| crystal | symmetry | theory | result |
|---|---|---|---|
| ordered Zr₀.₅Ti₀.₅NiAs₂O₈ | P-3 | ML-DFT-r2SCAN | energy offset between the first and second valence bands 0.002 eV |
| PtCr2Te4 | Fd-3m | ML-DFT-r2SCAN | total density of states (TDOS) at EF 0.417 per eV per atom |